1. In2Ir2NbRh2V [I-4m2]: ML-r2SCAN meta-GGA plasma frequency 2.3 eV